Predictions of a model fitted to DFT for possibly hypothetical materials

When the Pt(Bi) alloy at 650 K is calculated with ML-r²SCAN, the free energy of grain boundary segregation is -0.70 eV.
We ran ML-r2SCAN+U on a (001) slab of scheelite lanthanum orthoniobate (from the bulk band edges) and found that its E_vac − E_VBM is 7.40 eV.
When TiN (001) on BiOCl (001) is calculated with ML-r2SCAN+rVV10 with HSE06 band edges, the Φ_Bn is -0.43 eV.
We ran ML-r²SCAN on monoclinic CaRaF4 (P2_1/c, no. 14) (remark: without LO-TO splitting) and found that its maximum zone-center phonon frequency (no LO-TO splitting) is 422 cm-1.